Compound; Functional; Remark; Estimated Tauc optical gap [eV]
amorphous Ni77Al23 oxynitride with 33% N; ML-r2SCAN with HSE06's shift; "a learned potential made the glass; this method failed a lab check"; 3.16